Surrogate-model predictions for known or invented materials:

Within an ML model of the study of a defect (r²SCAN+rVV10, against HSE06's band edges), Ru on Y's site in YS2 (C2/m) (remark: further charges may be stable) is found to have a defect formation energy (DFE) with E_F at the center of the band gap, under defect-favoring growth conditions of 2.16 eV.